# A fitted model's guesses (not calculations)

According to ML-r²SCAN+rVV10, PdCoO$_{2}$(0001) [R$\bar{3}$m] deposited on HfSi$_{2}$(010) [Cmcm] (remark: this method failed a lab check) has a work of separation of 5.76 J/m².

According to ML-hybrid DFT (HSE06), C$_{14}$H$_{15}$N$_{5}$O (P$\bar{1}$) has an electronic permittivity of 2.92.

At the ML-r²SCAN with HSE06 band edges level, La5Si3 on GaN(0001) (remark: this method failed a lab check) shows an electron barrier of 0.42 eV.

According to ML-hybrid DFT (HSE06), a sulfur-on-boron antisite (S$_\text{B}$) in Li$_{2}$GaBS$_{4}$ (I$\bar{4}$) (remark: further charges may be stable) has a transition level above valence band (+1/0) of 1.34 eV.

At the ML-DFT (r2SCAN) level, amorphous In60Co40 (remark: a learned potential made the glass) shows a density of 7.98 g/cm³.

At the ML-DFT (r2SCAN) level, Y5In2Se (I4/mcm) shows an energy of formation of -0.82 eV/atom.

According to ML-hybrid DFT (HSE06), a Sr$_{4}$P$_{2}$Se(3 3 1) slab (Fd$\bar{3}$m) (from the bulk band edges) has an ionization energy of 3.71 eV.

According to ML-r²SCAN with hybrid band edges, the 4H-SiC/Er$_{2}$Hf$_{2}$O$_{7}$ interface (remark: a learned potential made the glass; this method failed a lab check; 4f levels left out) has an electron barrier of 0.48 eV.

At the ML-DFT (r2SCAN) level, a neutral vacancy on the nitrogen sublattice (V$_\text{N}$) in Zr$_{7}$Ta$_{2}$N$_{9}$ (Fm$\bar{3}$m) (N-rich chemical potentials) shows a defect formation energy of 0.57 eV.

At the ML-hybrid DFT (HSE06) level, Na$_{2}$ZnGe (F$\bar{4}$3m) shows an electronic permittivity of 20.9.

According to ML-DFT (r2SCAN), an Y$_{2}$MnPt$_{3}$Si$_{4}$(1 0 0) slab (P$\bar{4}$m2) has an adsorption energy of O by r2SCAN of -2.09 eV.

According to ML-DFT (r2SCAN), Fr$_{2}$Li$_{3}$Fe$_{5}$F$_{15}$ (Pc) (remark: without LO-TO splitting) has a top optical phonon of 531 cm-1.